Machine-learning estimates, not calculations

Compound, System, Theory, Remark, Result
w-AlN, (Co_i + V_N) complex, ML-predicted HSE06, shallow levels aren't counted, (4+/3+) transition level above the valence band 0.28 eV
zinc-blende InP, (Mn_i + Ge_In) complex, ML-HSE06, -, complex binding energy (positive = bound) for neutral pair from neutral constituents 0.16 eV